Surrogate-model predictions (not simulated directly).

According to ML-r2SCAN, MgGe2 (C2/c) has a shear sound velocity of 2.6 km s⁻¹.
According to ML-r²SCAN+rVV10, Fr2U3S8 (C2/m) (at 300 K) has a lattice contribution to the thermal diffusivity of 1.1 mm²/s.
At the ML-r2SCAN level, BaZnInPtAu (I-4m2, no. 119) shows a spectral reflectance R(λ) at 633 nm of 66 %.
According to ML-r²SCAN+rVV10, ZnBeGe2As4 (I-4, no. 82) has a predicted slope of the minimum direct gap vs. ln(V/V_0) of -2.2 eV.
At the ML-r2SCAN level, MgSn4Si (C2/m) shows a lowest principal unscreened plasma frequency of 4.2 eV.
At the ML-r2SCAN level, YZrFe8B2 (P6/mmm, no. 191) shows an ε′(633 nm) of -2.
At the ML-r2SCAN level, Y3RhGa8 (R3m, no. 160) shows an ε_2^inter(0.5 eV) of 63.
At the ML-r2SCAN level, Lu3BiO3 (C2/m) (at 300 K) shows an ω at 90% κ_ph accumulation of 192 1/cm.